Machine-learning estimates for possibly hypothetical materials:

With ML-r2SCAN+rVV10, we obtain for chalcopyrite-ordered GaSb₀.₅As₀.₅ a universal anisotropy factor AU of 0.44.

Calculations on hexagonal Ho₅As₂O₁₀Br [P6₃] with ML-r2SCAN shifted to the HSE06 gap yield a birefringence (λ = 589 nm) of 0.052.